Surrogate-model predictions for real and hypothetical materials (not calculations)

At the ML-HSE level, a (0001)-oriented surface of trigonal AlHfVO6 [P312, trigonal] (from the bulk band edges) shows an ionisation energy of 9.19 eV.
At the ML-r2SCAN+rVV10 with HSE06 band edges level, a film of Nb21S8 (110) on SrTa2O6 (101) (remark: this method failed a lab check) shows a Schottky barrier to the conduction band of 0.44 eV.
At the ML-r²SCAN level, orthorhombic Y7Mg6ZrSnPd5 [Immm, orthorhombic] shows a predicted band gap Eg of 0.00 eV.
According to ML-r²SCAN, triclinic Na4SnPtO6 [P1, triclinic] has an electron effective mass m* of 2.47 m0.